formula & space group & system & functional & remark & formation energy (E$_{F}$ = E$_{g}$/2) [eV] \\
\hline
Al$_{10}$MgCa$_{2}$Si$_{2}$O$_{22}$ & P2/c, #13 & O vacancy (V$_\text{O}$), at the allowed chemical potentials that minimize its formation energy & ML-r2SCAN with HSE06 band edges & further charges may be stable & 0.86 \\